Properties predicted by machine learning for real and hypothetical materials (not simulated directly)

formula	symmetry	case	functional	remark	result
Mg3Ti3Zn5Ga2S20	R3, No. 146	-	ML-r²SCAN+rVV10	-	estimated band gap 0.97 eV
Ti5SeO13	P-1	-	ML-HSE06	without LO-TO splitting	highest zone-center phonon 918 cm-1
Cd2SnSb4S2(103) surface	P-4, No. 81	-	ML-r²SCAN+D4	-	ionization potential 4.89 eV
BiNiSe(AsSe4)	P-1	-	ML-HSE06	-	electronic permittivity 10.7
Ta2Bi2CN	I4_1/amd, No. 141	-	ML-r²SCAN	-	mean linear thermal expansion at 300 K 10.3 ppm/K
Ti2Ga on AlAs(110)	-	-	ML-r²SCAN	-	interface energy 0.69 J/m²
thallium lead telluride TlPb2Te3	P-3m1, No. 164	(0001)-oriented surface	ML-r²SCAN+rVV10	-	work function 4.72 eV
La2O2Te(101) covered by Na2Se(111)	-	-	ML-r²SCAN+rVV10 with HSE06 band edges	-	valence offset (film less substrate) -1.02 eV